## cubic InP(100)/cubic SrS(100)
ML-r2SCAN+rVV10 with HSE06 band edges results
Ev(InP) - Ev(SrS): 1.41 eV

## trigonal CaMg2N2(0001)/rock-salt TbN(100)
ML-r2SCAN+rVV10 with HSE06 band edges results
remark: 4f levels left out
Ev(CaMg2N2) - Ev(TbN): -0.26 eV

## tetragonal LaOF(100)/cubic CaO(100), fit 2
ML-r2SCAN+rVV10 with HSE06 band edges results
Ev(LaOF) - Ev(CaO): -0.71 eV

## P3121 GeO2(10-10) on R-3m KPrTe2(0001)
ML-r2SCAN+rVV10 with HSE06 band edges results
remark: 4f levels left out
Ev(GeO2) - Ev(KPrTe2): -4.39 eV

## tetragonal MgF2(110)/cubic GaP(110), fit 2
ML-r2SCAN+rVV10 with HSE06 band edges results
Ev(MgF2) - Ev(GaP): -6.03 eV

## cubic BaTe(100)/hexagonal AlN(11-20)
ML-r2SCAN+rVV10 with HSE06 band edges results
Ev(BaTe) - Ev(AlN): 1.72 eV

## rhombohedral YOF(0001)/cubic InAs(111)A
ML-r2SCAN+rVV10 with HSE06 band edges results
Ev(YOF) - Ev(InAs): -3.56 eV

## trigonal ZrS2(0001)/hexagonal LaBr3(10-11)
ML-r2SCAN+rVV10 with HSE06 band edges results
Ev(ZrS2) - Ev(LaBr3): 0.65 eV

## tetragonal CuBSe2(101)/tetragonal Ba2OTe(001)
ML-r2SCAN+rVV10 with HSE06 band edges results
Ev(CuBSe2) - Ev(Ba2OTe): 0.50 eV

## cubic SiGe(110)/tetragonal AgGaS2(101)
ML-r2SCAN+rVV10 with HSE06 band edges results
Ev(SiGe) - Ev(AgGaS2): 1.30 eV

## Pm-3m CsCl(100) on P63/mmc WS2(0001)
ML-r2SCAN+rVV10 with HSE06 band edges results
Ev(CsCl) - Ev(WS2): -1.53 eV

## hexagonal ZnO(11-20)/cubic GeTe(110)
ML-r2SCAN+rVV10 with HSE06 band edges results
Ev(ZnO) - Ev(GeTe): -2.62 eV

## cubic GaAs(110)/cubic Na2S(110)
ML-r2SCAN+rVV10 with HSE06 band edges results
Ev(GaAs) - Ev(Na2S): 2.35 eV

## P42/mnm ZnF2(100) on Fd-3m CoCr2O4(100)
ML-r2SCAN+rVV10 with HSE06 band edges results
Ev(ZnF2) - Ev(CoCr2O4): -3.24 eV

## tetragonal SrMoO4(101)/tetragonal KrF2(112)
ML-r2SCAN+rVV10 with HSE06 band edges results
Ev(SrMoO4) - Ev(KrF2): 1.60 eV

## orthorhombic TcP3(100)/hexagonal WSe2(0001)
ML-r2SCAN+rVV10 with HSE06 band edges results
Ev(TcP3) - Ev(WSe2): -0.23 eV

## monoclinic Zn3Mo2O9(001)/tetragonal CaHCl(001)
ML-r2SCAN+rVV10 with HSE06 band edges results
Ev(Zn3Mo2O9) - Ev(CaHCl): -0.31 eV

## tetragonal PbClF(001)/cubic BeSe(110)
ML-r2SCAN+rVV10 with HSE06 band edges results
Ev(PbClF) - Ev(BeSe): -2.25 eV

## monoclinic SrBi2O4(100)/tetragonal BiOF(001)
ML-r2SCAN+rVV10 with HSE06 band edges results
Ev(SrBi2O4) - Ev(BiOF): 1.65 eV

## Ama2 Sr2GeSe4(010) on C2/m As2Te3(001)
ML-r2SCAN+rVV10 with HSE06 band edges results
Ev(Sr2GeSe4) - Ev(As2Te3): -0.75 eV

## orthorhombic BaH2(100)/cubic Ba2MgWO6(100)
ML-r2SCAN+rVV10 with HSE06 band edges results
Ev(BaH2) - Ev(Ba2MgWO6): 1.89 eV

## cubic InP(111)B/tetragonal SnO2(100)
ML-r2SCAN+rVV10 with HSE06 band edges results
Ev(InP) - Ev(SnO2): 2.76 eV

## cubic AgCl(111)/trigonal La2O3(0001)
ML-r2SCAN+rVV10 with HSE06 band edges results
Ev(AgCl) - Ev(La2O3): 0.27 eV

## trigonal CaCd2As2(10-11)/tetragonal PbTiO3(100)
ML-r2SCAN+rVV10 with HSE06 band edges results
Ev(CaCd2As2) - Ev(PbTiO3): 2.42 eV